Estimates for ideal, clean interfaces

a HfW2 (111) (Fd-3m)/YbIn (111) (Pm-3m) stack was studied in surrogate r2SCAN+rVV10, where its work of separation per unit area equals 4.1 J m⁻².
Within surrogate r2SCAN+rVV10, a Ni3C (01-12) (R-3c)/Tl (10-11) (P63/mmc) stack is found to have a work of separation per unit area of 2.4 J m⁻².
Within surrogate r2SCAN+rVV10, Fm-3m Rh2P(110) on P212121 Ag2SiO3(001) (remark: this method failed a lab check: work of separation) is found to have a work of separation per unit area of 1.9 J m⁻².
Within surrogate r2SCAN+rVV10, a HfTe3 (001) (P21/m)/AlGaAs2 (100) (P-4m2) [zincblende (110)] stack (remark: this method failed a lab check: work of separation) is found to have a work of separation per unit area of 0.5 J m⁻².